Estimates for ideal, clean interfaces

According to ML-estimated r2SCAN+rVV10, Mo(100) on cubic GeTe(100) (remark: this method failed a lab check: work of separation) has a work of separation per unit area of 3.37 J/m2.
According to ML-estimated r2SCAN+rVV10, YRh2(110) on GdTaO4(010) (remark: this method failed a lab check: work of separation) has a work of separation per unit area of 1.58 J/m2.
According to ML-estimated r2SCAN+rVV10, Mo5Si3(100) on TbN(100) (remark: this method failed a lab check: work of separation) has a work of separation per unit area of 2.78 J/m2.
At the ML-estimated r2SCAN+rVV10 level, TaMoN(001) on Ti(10-11) shows a work of separation per unit area of 3.35 J/m2.
At the ML-estimated r2SCAN+rVV10 level, PdSi(101) on CuInSe2(101) (remark: this method failed a lab check: work of separation) shows a work of separation per unit area of 1.04 J/m2.
According to ML-estimated r2SCAN+rVV10, Na(100) on CuAl2(211) has a work of separation per unit area of 1.08 J/m2.
According to ML-estimated r2SCAN+rVV10, Na(110) on RuAl(100) has a work of separation per unit area of 1.76 J/m2.
According to ML-estimated r2SCAN+rVV10, Ir2Si(001) on CaHI(001) (remark: this method failed a lab check: work of separation) has a work of separation per unit area of 0.45 J/m2.
At the ML-estimated r2SCAN+rVV10 level, Ta(110) on Nb4N5(001) shows a work of separation per unit area of 3.46 J/m2.
At the ML-estimated r2SCAN+rVV10 level, KBiS2(10-14) on IrAs3(100) shows a work of separation per unit area of 0.49 J/m2.
According to ML-estimated r2SCAN+rVV10, TaO2(101) on NaHF2(01-12) (remark: this method failed a lab check: work of separation) has a work of separation per unit area of 1.28 J/m2.
According to ML-estimated r2SCAN+rVV10, a Be(0001)/Ti-terminated PbTiO3(100) stack (remark: this method failed a lab check: a work of adhesion's change between two substrates) has an interface separation energy of 1.18 J/m2.
At the ML-estimated r2SCAN+rVV10 level, LaPd3(100) on Sr2Nb2O7(010) (remark: this method failed a lab check: work of separation) shows a work of separation per unit area of 1.2 J/m2.
According to ML-estimated r2SCAN+rVV10, HoTl(111) on Ti3O(10-10) has a work of separation per unit area of 2.77 J/m2.
At the ML-estimated r2SCAN+rVV10 level, Fe(111) on CdCl2(0001) (remark: this method failed a lab check: work of separation) shows a work of separation per unit area of 0.57 J/m2.
At the ML-estimated r2SCAN+rVV10 level, Ir(001) on NbSi2(11−21) (C40 structure) (remark: this method has passed no lab check, and failed one on pairs that react) shows an interface separation energy of 5.3 J/m2.
At the ML-estimated r2SCAN+rVV10 level, Cu3Sn(001) on KInTe2(110) (remark: this method failed a lab check: work of separation) shows a work of separation per unit area of 0.85 J/m2.
According to ML-estimated r2SCAN+rVV10, Ti5Al2C3(0001) on HfB12(111) has a work of separation per unit area of 8.38 J/m2.
According to ML-estimated r2SCAN+rVV10, Pd3Sn(111) on NbIr3(110) has a work of separation per unit area of 3.76 J/m2.
According to ML-estimated r2SCAN+rVV10, Cu2CdSnS4(001) on InGaN2(010) [wurtzite (10-10)] has a work of separation per unit area of 1.13 J/m2.
At the ML-estimated r2SCAN+rVV10 level, an Ag(001)/BaO-terminated BaZrO3(001) stack (remark: this method failed a lab check: a work of adhesion's change between two substrates) shows an interface separation energy of 0.61 J/m2.
According to ML-estimated r2SCAN+rVV10, a NiAl(110)/RhSi(001) stack (remark: this method has passed no lab check, and failed one on pairs that react) has an interface separation energy of 2.98 J/m2.
At the ML-estimated r2SCAN+rVV10 level, Fm-3m Au(111) on Fm-3m K2Pt(111) (remark: this method failed a lab check: work of separation) shows a work of separation per unit area of 0.74 J/m2.
At the ML-estimated r2SCAN+rVV10 level, Sn(100) on CsCuO(110) (remark: this method failed a lab check: work of separation) shows a work of separation per unit area of 0.37 J/m2.